At the ML-r2SCAN shifted to the HSE06 gap level, RbY2Ag3S5 (Cmcm) shows a birefringence at long wavelengths of 0.09.
At the ML-r2SCAN+U shifted to the HSE06 gap level, Cd15CrO32 (C2/m) shows a birefringence at long wavelengths of 0.09.
At the ML-r2SCAN+rVV10 shifted to the HSE06 gap level, Ba2MnSe2F2 (P-4m2) shows a birefringence at long wavelengths of 0.09.
At the ML-r2SCAN shifted to the HSE06 gap level, SrAcScO4 (I4mm) shows a birefringence at long wavelengths of 0.04.
At the ML-r2SCAN shifted to the HSE06 gap level, Mg2Zn2Ag3F11 (Pmmm) shows a birefringence at long wavelengths of 0.006.
According to ML-r2SCAN+rVV10 shifted to the HSE06 gap, Cs4SiHg3Se2S5 (Cm) has a birefringence at long wavelengths of 0.20.
According to ML-r2SCAN shifted to the HSE06 gap, KSr2PuO5 (Immm) has a birefringence at long wavelengths of 0.09.
According to ML-r2SCAN+rVV10 shifted to the HSE06 gap, LiSrI3 (P-6) has a birefringence at long wavelengths of 0.018.
At the ML-r2SCAN+rVV10 shifted to the HSE06 gap level, RbCd2Cl5 (Cmcm) shows a birefringence at long wavelengths of 0.020.
According to ML-r2SCAN+rVV10 shifted to the HSE06 gap, Cs3BiBr6 (P42/m) has a birefringence at long wavelengths of 0.008.
At the ML-r2SCAN+rVV10 shifted to the HSE06 gap level, Cs3Na2In4Hg2I21 (P4/mmm) shows a birefringence at long wavelengths of 0.03.
At the ML-r2SCAN+rVV10 shifted to the HSE06 gap level, C13H9AuAg2O4 (P21) shows a birefringence at long wavelengths of 0.21.
At the ML-r2SCAN+rVV10 shifted to the HSE06 gap level, Sb2Se5 (C2/m) shows a birefringence at long wavelengths of 0.9.
At the ML-r2SCAN+rVV10 shifted to the HSE06 gap level, BaLaI5 (C2/c) shows a birefringence at long wavelengths of 0.06.
At the ML-r2SCAN shifted to the HSE06 gap level, Au2SbSe3 (Pbcm) shows a birefringence at long wavelengths of 0.3.
According to ML-r2SCAN shifted to the HSE06 gap, Na2SrNpF8 (I-4m2) has a birefringence at long wavelengths of 0.007.
At the ML-r2SCAN+U shifted to the HSE06 gap level, Y2FeMoO6 (P21/c) shows a birefringence at long wavelengths of 0.10.
At the ML-r2SCAN shifted to the HSE06 gap + SOC level, Cs2UO2Se2 (C2/m) shows a birefringence at long wavelengths of 0.4.
At the ML-r2SCAN+U+rVV10 shifted to the HSE06 gap level, NaCrGe2I2Cl6 (P312) shows a birefringence at long wavelengths of 0.12.
At the ML-r2SCAN shifted to the HSE06 gap + SOC level, K2Ba2BiSb (P4mm) shows a birefringence at long wavelengths of 0.07.
At the ML-r2SCAN shifted to the HSE06 gap level, NaBa4Ga2B8S18Br3 (P42nm) shows a birefringence at long wavelengths of 0.05.
According to ML-r2SCAN+U shifted to the HSE06 gap, CuWF5 (Immm) has a birefringence at long wavelengths of 0.25.
At the ML-r2SCAN+U+rVV10 shifted to the HSE06 gap level, Ca2WOCl5 (I4mm) shows a birefringence at long wavelengths of 0.06.
According to ML-r2SCAN+rVV10 shifted to the HSE06 gap, C9H14F5BiSe (P-1) has a birefringence at long wavelengths of 0.13.